the (101) CaPtGe surface [No. 62] was studied in ML-r²SCAN, where its adsorption energy of CO calculated with the r²SCAN functional equals -1.34 eV.
the (10-1) Be4In2Ag2Se10S surface [No. 14] was studied in ML-RPBE, where its E_ads of CO (RPBE) equals -0.40 eV.
the (104) CrRh2Zn surface [No. 123] was studied in ML-BEEF-vdW, on RPBE's structures, where its E_ads of HCOO (BEEF-vdW) equals -1.69 eV.
the (001) Au2SnAg surface [No. 11] was studied in ML-RPBE, where its RPBE ΔE_ads(*H) equals 0.37 eV.